Surrogate-model predictions

formula, method, remark, result
Cu2CdSiTe4(001)/BaZnOS(010), surrogate r2SCAN+rVV10, -, work of separation (WoS) 0.52 J m-2
WC(11-20)/Sr3V2O8(0001), surrogate r2SCAN+rVV10, this method failed a lab check: work of separation, work of separation (WoS) 1.94 J m-2
Imma BaAg2(112) on P4/mbm Nb3B2(100), surrogate r2SCAN+rVV10, -, work of separation (WoS) 1.99 J m-2
YB4(110)/NiSb(0001), surrogate r2SCAN+rVV10, -, work of separation (WoS) 3.47 J m-2
SiSe2(110)/TeO3(01-12), surrogate r2SCAN+rVV10, -, work of separation (WoS) 0.61 J m-2
Pnma LaScO3(001) on Pna21 BiInO3(010), surrogate r2SCAN+rVV10, -, work of separation (WoS) 2.68 J m-2
Nb3Sn(110)/CaTe(100), surrogate r2SCAN+rVV10, this method failed a lab check: work of separation, work of separation (WoS) 1.42 J m-2
LiO(10-12)/Cu3AsS4(110), surrogate r2SCAN+rVV10, -, work of separation (WoS) 0.66 J m-2
Pt3Sn(111)/rock salt-structured LiF(110), surrogate r2SCAN+rVV10, this method failed a lab check: a work of adhesion's change between two substrates, interfacial cleavage energy 0.59 J m-2
ZnSe(100)/LiAlSi(110), surrogate r2SCAN+rVV10, -, work of separation (WoS) 0.92 J m-2
TiRu(100)/Ti3AlC(100), surrogate r2SCAN+rVV10, -, work of separation (WoS) 6.37 J m-2
P63/mmc VP(10-10) on I4/mcm CoSn2(110), surrogate r2SCAN+rVV10, -, work of separation (WoS) 1.9 J m-2
I4/mcm Co2B(110) on P63/mmc Ti3AlC2(0001), surrogate r2SCAN+rVV10, -, work of separation (WoS) 5.21 J m-2
FeNi3(110)/Sb2Se3(100), surrogate r2SCAN+rVV10, this method failed a lab check: work of separation, work of separation (WoS) 2.21 J m-2
PtGe2(110)/TiSi2(010) [Fddd], surrogate r2SCAN+rVV10, -, work of separation (WoS) 2.13 J m-2
PdTe2(0001)/VB2(10-12), surrogate r2SCAN+rVV10, -, work of separation (WoS) 2.13 J m-2